ML estimates for known or invented materials:

formula & space group & case & method & remark & result \\
\hline
bilayer VTe4Br & - & - & ML-r2SCAN+rVV10 & this method failed a lab check & separation energy per unit area 0.303 J/m2 \\
BL HfTe$_{2}$ & - & - & ML-r2SCAN+rVV10 & this method failed a lab check & separation energy per unit area 0.310 J/m2 \\
tin dioxide (110) [P4$_{2}$/mnm] covered by TaNi$_{2}$ (110) [I4/mmm] & - & - & ML-r2SCAN+rVV10 & this method failed a lab check & work of separation per unit area 2.42 J/m2 \\
hexagonal zirconium & P6/mmm, no. 191 & Ni at infinite dilution & ML-r²SCAN & - & solution energy relative to the elemental solute 0.52 eV \\
triclinic Mo$_{5}$WMg$_{2}$S$_{8}$ & P1, no. 1 & - & ML-r2SCAN+rVV10 & - & bulk elastic modulus 94 GPa \\
gallium arsenide/In$_{x}$Ga$_{1-x}$P (x = 0.6875) heterostructure grown on GaSb(001) & - & - & ML-HSE06+SOC & this method failed a lab check & conduction band offset of the second layer with respect to the first layer 0.28 eV \\
P42/mnm MgSb2O6(101) on I4/mmm Sr2TiO4(001) & - & - & ML-r2SCAN+rVV10 & this method failed a lab check & work of separation per unit area 1.22 J/m2 \\
cubic Ni$_{6}$Fe$_{4}$Zn$_{2}$Ta$_{3}$AsO$_{24}$ (111) & Fm-3m, no. 225 & from the bulk band edges & ML-r2SCAN+U & - & ionisation energy 6.07 eV \\